Estimated by a model fitted to DFT

Compound; Functional; Remark; Work of separation [J/m2]
Ir(001)/C49-structured TiSi2(001) stack; surrogate r2SCAN+rVV10; this method has passed no lab check, and failed one on pairs that react; 5.3
cubic SrMg(100) on top of orthorhombic BaMgF4(010); surrogate r2SCAN+rVV10; this method failed a lab check: work of separation; 0.6